Estimates, from a fitted model

Columns: ML-estimated bulk modulus [GPa]; ML-estimated enthalpy of formation [eV/atom]; ML-estimated Debye temperature θ_D [K]; ML-estimated elastic modulus [GPa]
Fe2W3O8 (P63mc) = 151 -1.84 380 165
Ba0.94Cu0.06O2As2 = 38.6 -1.78 250 55
TiNbAlSi = 150 -0.66 500 239
ErFe4P12 = 154 -0.56 650 280
Be2Si0.2Ge0.8O4 = 179 -2.75 770 232
Li5Al3Se2O9 = 64 -2.42 500 97